Surrogate-model predictions (not calculations):

[ML-r2SCAN meta-GGA] amorphous Pb₅₃Al₃₉H₈ (at.%, density 2.543 g/cm³) (remark: a learned potential made the glass): static dielectric constant = 19.8
[ML-r2SCAN meta-GGA] amorphous (Al₂O₃)₀.₄₂₆(In₂O₃)₀.₃₁₃(SiO₂)₀.₂₆₁ (remark: a learned potential made the glass): static dielectric constant = 10.2
[ML-r2SCAN meta-GGA] amorphous (SnO₂)₀.₆₁₁(In₂O₃)₀.₂₇₈(B₂O₃)₀.₁₁₁ (remark: a learned potential made the glass): static dielectric constant = 14.1
[ML-r2SCAN meta-GGA] amorphous (La₂O₃)₀.₆₅(Ta₂O₅)₀.₃₅ (remark: a learned potential made the glass): static dielectric constant = 22.7
[ML-r2SCAN meta-GGA] amorphous Al51La28Si21 oxide (remark: a learned potential made the glass): static dielectric constant = 11.8
[ML-r2SCAN meta-GGA] amorphous (K₂O)₀.₆₂₉(HfO₂)₀.₁₉(Al₂O₃)₀.₀₉₅(TiO₂)₀.₀₈₆ (remark: a learned potential made the glass): static dielectric constant = 10.0
[ML-r2SCAN meta-GGA] amorphous (Y₂O₃)₀.₄₂₅(BaO)₀.₅₀₇(B₂O₃)₀.₀₆₇ (remark: a learned potential made the glass): static dielectric constant = 16.4
[ML-r2SCAN meta-GGA] amorphous (Al₂O₃)₀.₆₂(Ta₂O₅)₀.₃₈ (remark: a learned potential made the glass): static dielectric constant = 11.7